These calculated values have been blurred a little, so none is exact.

The VBO (MgO − RuAs2) for B1 magnesium oxide (100) on orthorhombic ruthenium diarsenide (101), according to approximate r2SCAN+rVV10 with HSE06 band edges, is about -1.9 eV.
Our approximate r2SCAN+rVV10 with HSE06 band edges estimate of the VBO (ScN − Si) for cubic scandium nitride (100) on cubic silicon(111) is about -0.37 eV.
For rhombohedral cadmium cyanamide (01-12) on tetragonal InGaAs2(100) [zincblende (110)], the VBO (CdCN2 − InGaAs2) expected from approximate r2SCAN+rVV10 with HSE06 band edges is about -2.0 eV.
When tetragonal AlInP2(112) [zincblende (110)] on orthorhombic AlInN2(100) [wurtzite (11-20)] is treated with approximate r2SCAN+rVV10 with HSE06 band edges, the VBO (AlInP2 − AlInN2) is about 0.5 eV.
If you need the VBO (MoS2 − LaAlO3) for P63/mmc MoS2(0001) on R-3c LaAlO3(0001), approximate r2SCAN+rVV10 with HSE06 band edges gives about 1.3 eV.
The approximate r2SCAN+rVV10 with HSE06 band edges result for the VBO (BaMg2P2 − Bi4O7) of trigonal BaMg2P2(0001) on triclinic Bi4O7(010) is 0.9 eV.
For cubic germanium telluride (110) on orthorhombic calcium zirconate (001), we find the approximate r2SCAN+rVV10 with HSE06 band edges VBO (GeTe − CaZrO3) to be about 4.1 eV.
Q: What is the approximate r2SCAN+rVV10 with HSE06 band edges VBO (HgCdO2 − Bi2Se3) for monoclinic HgCdO2(100) on rhombohedral bismuth selenide (0001)? A: about 0.08 eV.
Within approximate r2SCAN+rVV10 with HSE06 band edges, the VBO (ZnCr2O4 − Ba2CaWO6) for spinel zinc chromite (100) on tetragonal barium calcium tungstate (001) comes to about -0.2 eV.
Our approximate r2SCAN+rVV10 with HSE06 band edges estimate of the VBO (BaTiF6 − YN) for rhombohedral barium hexafluorotitanate (11-20) on cubic yttrium nitride (100) is -5.27 eV.
Our approximate r2SCAN+rVV10 with HSE06 band edges estimate of the VBO (ScAlN2 − CaF2) for orthorhombic ScAlN2(010) [wurtzite (10-10)] on α-CaF2(111) is about 5.09 eV.
The value we adopt for the approximate r2SCAN+rVV10 with HSE06 band edges VBO (CdCN2 − Ag2ZnSiO4) of rhombohedral cadmium cyanamide (01-12) on monoclinic Ag2ZnSiO4(010) is 0.45 eV.
The entry for hexagonal gallium nitride (11-20) on orthorhombic InGaN2(010) [wurtzite (10-10)] records the approximate r2SCAN+rVV10 with HSE06 band edges VBO (GaN − InGaN2) as about 0.11 eV.
The approximate r2SCAN+rVV10 with HSE06 band edges VBO (PbS − TeO3) for cubic lead sulfide (100) on β-TeO3(10-11) is about 3.54 eV.
Result for rhombohedral GST124(0001) on stannite-type silver zinc tin sulfide (110), approximate r2SCAN+rVV10 with HSE06 band edges level, VBO (GeSb2Te4 − Ag2ZnSnS4): 0.91 eV.
The VBO (GeTe − MgF2) that approximate r2SCAN+rVV10 with HSE06 band edges assigns to cubic germanium telluride (100) on tetragonal magnesium fluoride (100) is about 6.21 eV.
The VBO (AlGaAs2 − Mg2GeO4) obtained with approximate r2SCAN+rVV10 with HSE06 band edges for tetragonal AlGaAs2(112) [zincblende (110)] on γ-Mg2GeO4(110) is about 2.6 eV.
